Surrogate-model predictions

SiC(110) [F$\bar{4}$3m]/FeGa$_{3}$(101) | ML-r2SCAN+rVV10 | separation work: 2.96 J m-2